{"formula": "PtGa2 on GaN(10-10)", "xc": "ML-r²SCAN", "interface energy E_int [J m-2]": 1.44}
{"formula": "CsRbMo3O10 (cesium rubidium molybdenum oxide)", "sg": "C2/m", "xc": "ML-r²SCAN", "K_0 [GPa]": 24.2}
{"formula": "HfO(NO3)2", "sg": "I-4", "xc": "ML-r2SCAN+rVV10", "enthalpy of formation [eV per atom]": -1.22}
{"formula": "Ti-terminated Ti2SnC(0001) with a CuPd(110) overlayer", "xc": "ML-r2SCAN+rVV10", "remark": "this method failed a lab check", "interface separation energy [J m-2]": 4.87}
{"formula": "In5AsP2S3", "sg": "P-1", "xc": "ML-r²SCAN", "high-frequency dielectric constant": 7.73}
{"formula": "Sc6WO12 (scandium tungsten oxide)", "sg": "I-42m", "xc": "ML-r²SCAN", "shear modulus [GPa]": 76}
{"formula": "C24H22Cl2TaN6O2", "sg": "P-1", "xc": "ML-r2SCAN+rVV10", "K_0 [GPa]": 13.6}
{"formula": "CuMgMn3O8 (copper magnesium manganese oxide)", "sg": "Cm", "xc": "ML-r2SCAN+U", "shear modulus [GPa]": 61}